Surrogate-model predictions

[ML-estimated r2SCAN+rVV10] tetragonal AuI (001)/cubic BP (100) stack: ideal work of separation = 0.29 J/m2
[ML-estimated r2SCAN+rVV10] R-3m Bi2Te2S(0001) on Fm-3m ZrO2(111): ideal work of separation = 0.28 J/m2
[ML-estimated r2SCAN+rVV10] cubic AlAs (100)/cubic CdS (100) stack: ideal work of separation = 2.41 J/m2
[ML-estimated r2SCAN+rVV10] rhombohedral Y2C (0001)/cubic LaRu2 (111) stack: ideal work of separation = 1.73 J/m2
[ML-estimated r2SCAN+rVV10] Cmcm HfTe5(010) on P-3m1 ZrTe2(0001): ideal work of separation = 0.24 J/m2
[ML-estimated r2SCAN+rVV10] Ce (111) on rhombohedral perovskite-type LaAlO3 (10−10) (remark: this method failed a lab check: a work of adhesion's change between two substrates): ideal work of separation = 1.95 J/m2
[ML-estimated r2SCAN+rVV10] cubic TaC (100)/fluorite-type DyH2 (111) stack: ideal work of separation = 2.01 J/m2
[ML-estimated r2SCAN+rVV10] orthorhombic Sr2Ta2O7 (010)/tetragonal AlInAs2 (100) [zincblende (110)] stack: ideal work of separation = 1.17 J/m2
[ML-estimated r2SCAN+rVV10] orthorhombic TaNi3 (010)/cubic RuAl (111) stack: ideal work of separation = 5.81 J/m2
[ML-estimated r2SCAN+rVV10] cubic YB12 (110)/rhombohedral RbDyO2 (10-14) stack (remark: this method failed a lab check: work of separation): ideal work of separation = 1.41 J/m2
[ML-estimated r2SCAN+rVV10] Fe (110) on Zr-terminated orthorhombic perovskite-type SrZrO3 (101) (remark: this method failed a lab check: a work of adhesion's change between two substrates): ideal work of separation = 1.69 J/m2
[ML-estimated r2SCAN+rVV10] tetragonal AgGaS2 (110)/antifluorite Na2O (111) stack: ideal work of separation = 0.35 J/m2
[ML-estimated r2SCAN+rVV10] CsCl-type PrCd (100)/orthorhombic TaNi3 (010) stack: ideal work of separation = 3.65 J/m2
[ML-estimated r2SCAN+rVV10] P63/mmc Ta4AlC3(0001) on P-3m1 Tm2O2S(0001) (remark: this method failed a lab check: work of separation): ideal work of separation = 2.41 J/m2
[ML-estimated r2SCAN+rVV10] cubic Laves phase PrPt2 (110)/hexagonal NbB2 (0001) stack: ideal work of separation = 4.26 J/m2
[ML-estimated r2SCAN+rVV10] tetragonal Zr3Te (110)/hexagonal ZrNi3 (10-10) stack: ideal work of separation = 4.35 J/m2